Machine-learning estimates, not calculations

formula  symmetry  system  functional  remark  result
wurtzite AlN  P63mc  one P atom in place of a host N atom and one Si atom in place of a host Al atom side by side  surrogate HSE06  -  energy gain upon P_N(0) + Si_Al(-1) → P_N–Si_Al(-1) 1.04 eV
monoclinic HfO2  -  S on O's site next to interstitial Be  ML-predicted HSE06  -  binding energy (attraction positive) for S_O(+2) + Be_i(+2) → S_O–Be_i(+4) -0.62 eV
alpha-GaN  -  Br on N's site next to Si on N's site  ML-estimated HSE06  -  binding energy in the neutral charge state 2.19 eV
α-Al2O3  -  single Lu atom replacing Al directly beside the La_Al substitutional defect  ML-estimated HSE06  -  binding energy for La_Al(+1) + Lu_Al(0) → La_Al–Lu_Al(+1) 0.32 eV
rutile GeO2  -  nitrogen substituting for oxygen next to substitutional sodium on the germanium sublattice  ML-estimated HSE06  shallow levels aren't counted  ε(+1/0) − E_V 1.26 eV
diamond cubic Si  -  one C atom in an interstitial position in the first coordination shell of a single Cu interstitial  surrogate HSE06  shallow levels aren't counted  0/-1 thermodynamic level (from VBM) 0.8 eV
TiO2  P42/mnm  vacancy-assisted Ni on Ti sites (with V_Ti), q = +2, rutile  ML-r2SCAN  -  activation energy for migration 2 eV
monoclinic ZrO2  P21/c  Se at a site normally held by O directly beside C on the O sublattice  ML-predicted HSE06  -  pair binding energy at total charge +1 1.24 eV
zinc-blende AlAs  -  O interstitial in charge state -2  estimated HSE06  -  energy barrier for diffusion (excluding formation) 2.11 eV
4H-SiC  -  magnesium on the silicon site beside boron in place of one carbon atom  surrogate HSE06  -  neutral-state association energy 1.4 eV
zinc-blende GaAs  -  Si on Ga's site next to Te on As's site  ML-predicted HSE06  -  charge-conserving binding energy for Si_Ga(+1) + Te_As(+1) + 2 e⁻ → Si_Ga–Te_As(0) -0.25 eV
α-quartz SiO2  P3221  B_Si-O_i complex  ML-HSE06  -  equilibrium binding energy at mid-gap 0.64 eV
rutile SnO2  -  rhenium at a tin site paired with zirconium substituting for tin  ML-predicted HSE06  -  binding energy (positive if they attract) (Fermi level at the conduction band's bottom) 0.23 eV
c-BN  -  W atom occupying a B site beside P in place of one N atom  ML-HSE06  shallow levels aren't counted  position of the 0/-1 level above the VBM 4.89 eV
HfSiO4  I41/amd  missing O atom beside I on the O site  ML-estimated HSE06  -  E_B (neutral) 1.73 eV
germanium  -  complex of substitutional Ag on the Ge sublattice and an As_Ge substitution  surrogate HSE06  -  pair binding energy at total charge -1 1.01 eV
C  Fd-3m  As on the C site next to a Zn atom occupying a C site  ML-HSE06  shallow levels aren't counted  transition level above valence band (+1/0) 1.76 eV
YF3  Pnma  La atom at an interstitial site carrying total charge +3, orthorhombic  ML-estimated r2SCAN  -  migration barrier 1.98 eV
c-In2O3  -  Sc_In-Si_In complex  ML-HSE06  -  binding energy (positive if they attract) (between neutral defects) 0.16 eV
zinc-blende InP  -  vacancy-assisted Al on In sites (with V_In) in charge state -3  surrogate r2SCAN  -  migration energy 2.28 eV
wurtzite BeO  -  0 state of interstitial Ga  ML-estimated HSE06  -  migration barrier 1.09 eV
crystalline InGaZnO4, with Ga and Zn ordered in rows  -  substitutional W on the In site paired with Se substituting for O at nearest-neighbour distance  ML-estimated HSE06  -  binding energy (Fermi level at the conduction band's bottom) 0.16 eV
rock-salt MgO  -  Ca on Mg's site next to interstitial Fe  surrogate HSE06  shallow levels aren't counted  transition level above valence band (+3/+2) 1.35 eV
GaP  F-43m  As hopping via vacancies, zinc-blende, on P's site, paired with a vacancy of P, charge +1  ML-r2SCAN  -  migration barrier 2.8 eV